Surrogate-model predictions

Q: What does ML-estimated r2SCAN+rVV10 give for a Ti(0001)/CrB-type NbB(111) stack (remark: this method has passed no lab check, and failed one on pairs that react)?
A: The interface separation energy is 4.93 J m⁻².

Task: estimate the ML-estimated r2SCAN+rVV10 result for a CuGaS2(110)/Ca3AsN(100) junction.
Answer: work of separation per unit area 1.21 J m⁻²

Q: What does ML-estimated r2SCAN+rVV10 give for a NiS(11-20)/Sc5Ge3(10-10) junction?
A: The work of separation per unit area is 3.12 J m⁻².

Task: estimate the ML-estimated r2SCAN+rVV10 result for an Ag(100)/VH2(111) junction.
Answer: work of separation per unit area 1.64 J m⁻²

Task: estimate the ML-estimated r2SCAN+rVV10 result for a Mg(10-11)/V6Si5(010) junction.
Answer: work of separation per unit area 2.27 J m⁻²

Q: What does ML-estimated r2SCAN+rVV10 give for a MgI2(01-11)/PdP2O6(210) junction?
A: The work of separation per unit area is 1.39 J m⁻².

Q: What does ML-estimated r2SCAN+rVV10 give for a TiAl3(112)/CsBr(110) junction (remark: this method failed a lab check: work of separation)?
A: The work of separation per unit area is 0.38 J m⁻².

Task: estimate the ML-estimated r2SCAN+rVV10 result for I4/mcm CuAl2(211) on F-43m GaSb(110) (remark: this method failed a lab check: work of separation).
Answer: work of separation per unit area 1.15 J m⁻²

Task: estimate the ML-estimated r2SCAN+rVV10 result for a CoAl(111)/PtSb(10-10) junction.
Answer: work of separation per unit area 2.71 J m⁻²

Task: estimate the ML-estimated r2SCAN+rVV10 result for a GeS(100)/RbNdSe2(10-14) junction.
Answer: work of separation per unit area 0.43 J m⁻²

Q: What does ML-estimated r2SCAN+rVV10 give for a Pt(001)/anti-rutile-type Ti2N(101) stack (remark: this method has passed no lab check, and failed one on pairs that react)?
A: The interface separation energy is 4.68 J m⁻².

Task: estimate the ML-estimated r2SCAN+rVV10 result for a Nb(110)/C49-type ZrSi2(001) stack (remark: this method has passed no lab check, and failed one on pairs that react).
Answer: interface separation energy 3.58 J m⁻²

Q: What does ML-estimated r2SCAN+rVV10 give for a WSi2(110)/WC(10-11) junction?
A: The work of separation per unit area is 4.61 J m⁻².

Q: What does ML-estimated r2SCAN+rVV10 give for Pm-3m ZrRu(100) on Pm-3n Mo3Ge(110)?
A: The work of separation per unit area is 5.27 J m⁻².

Task: estimate the ML-estimated r2SCAN+rVV10 result for a Zr9S2(001)/CaSc2O4(001) junction (remark: this method failed a lab check: work of separation).
Answer: work of separation per unit area 1.61 J m⁻²

Task: estimate the ML-estimated r2SCAN+rVV10 result for a PdAs2(100)/LaSeF(10-10) junction (remark: this method failed a lab check: work of separation).
Answer: work of separation per unit area 0.61 J m⁻²

Q: What does ML-estimated r2SCAN+rVV10 give for a Nb(100)/BaCl2(100) junction (remark: this method failed a lab check: work of separation)?
A: The work of separation per unit area is 0.82 J m⁻².

Q: What does ML-estimated r2SCAN+rVV10 give for a Ti2AlN(0001)/SrGeTeO6(0001) junction (remark: this method failed a lab check: work of separation)?
A: The work of separation per unit area is 0.52 J m⁻².

Task: estimate the ML-estimated r2SCAN+rVV10 result for a LaSn3(100)/RuSb2(101) junction (remark: this method failed a lab check: work of separation).
Answer: work of separation per unit area 1.85 J m⁻²

Q: What does ML-estimated r2SCAN+rVV10 give for F-43m YNiBi(110) on Fm-3m CdO(100)?
A: The work of separation per unit area is 1.68 J m⁻².

Task: estimate the ML-estimated r2SCAN+rVV10 result for a LaMg2(111)/RuAs2(010) junction (remark: this method failed a lab check: work of separation).
Answer: work of separation per unit area 2.76 J m⁻²

Q: What does ML-estimated r2SCAN+rVV10 give for a PtSe2(0001)/In(110) junction?
A: The work of separation per unit area is 0.55 J m⁻².

Task: estimate the ML-estimated r2SCAN+rVV10 result for a Th3Sb4(110)/YPtSb(110) junction.
Answer: work of separation per unit area 1.72 J m⁻²

Task: estimate the ML-estimated r2SCAN+rVV10 result for a TaSi2(0001)/Ti3Al(0001) junction.
Answer: work of separation per unit area 4.96 J m⁻²